Surrogate-model predictions

ML-estimated HSE06 gives a complex of a niobium atom occupying a hafnium site and a copper atom at an interstitial site in monoclinic HfO2 (remark: shallow levels aren't counted) a +1/0 thermodynamic level (from VBM) of 4.09 eV.